Surrogate-model predictions

[ML-estimated r²SCAN+rVV10] Pm-3m LaCd(110) grown on Fm-3m Ag(110): ideal work of separation = 2 J/m^2
[ML-estimated r²SCAN+rVV10] Im-3m Li(110) grown on Pnma Cr3C2(100): ideal work of separation = 2.42 J/m^2
[ML-estimated r²SCAN+rVV10] P-3m1 Pr2O2Se(0001) grown on I4/mmm Ba2ZnN2(001): ideal work of separation = 0.79 J/m^2
[ML-estimated r²SCAN+rVV10] Cc Cu2SiSe3(010) grown on P-3m1 AgScSe2(10-10): ideal work of separation = 0.45 J/m^2
[ML-estimated r²SCAN+rVV10] Pnma Cr3C2(101) grown on R-3m PdCoO2(01-12): ideal work of separation = 3.38 J/m^2
[ML-estimated r²SCAN+rVV10] I41/amd WB(001) on F-43m AlP(110) (remark: this method failed a lab check: work of separation): ideal work of separation = 1.78 J/m^2
[ML-estimated r²SCAN+rVV10] P6_3/mmc Ta3AlC2(0001) grown on Pa-3 PdSb2(111): ideal work of separation = 3.33 J/m^2
[ML-estimated r²SCAN+rVV10] P-3m1 Ni2In3(01-11) on P-6m2 InSe(0001) (remark: this method failed a lab check: work of separation): ideal work of separation = 0.45 J/m^2
[ML-estimated r²SCAN+rVV10] R-3m PdCoO2(0001) grown on Pm-3m ZrIr3(100): ideal work of separation = 5.43 J/m^2
[ML-estimated r²SCAN+rVV10] Pnma ZrPtGe(001) on Im-3m Mo(110): ideal work of separation = 4.1 J/m^2
[ML-estimated r²SCAN+rVV10] Pm-3m ThRh3(111) grown on Fd-3m SrPd2(111): ideal work of separation = 2.9 J/m^2
[ML-estimated r²SCAN+rVV10] Pm-3m MgPd(111) grown on R-3m RbHoS2(0001) (remark: this method failed a lab check: work of separation): ideal work of separation = 0.43 J/m^2
[ML-estimated r²SCAN+rVV10] Imm2 Cu2SnTe3(010) grown on Fm-3m GeTe(111) (remark: this method failed a lab check: work of separation): ideal work of separation = 0.37 J/m^2
[ML-estimated r²SCAN+rVV10] R-3m As(0001) grown on P-6m2 WC(10-11): ideal work of separation = 2.18 J/m^2
[ML-estimated r²SCAN+rVV10] Fm-3m ScS(100) grown on I4/m Ba2CaWO6(001) (remark: this method failed a lab check: work of separation): ideal work of separation = 0.97 J/m^2
[ML-estimated r²SCAN+rVV10] P213 CoSi(111) on Fm-3m YH2(111): ideal work of separation = 3.33 J/m^2